Estimated by a model fitted to DFT

1. cuprite Cu2O, Pd interstitial in the +3 charge state: ML-r2SCAN long-range migration barrier 0.79 eV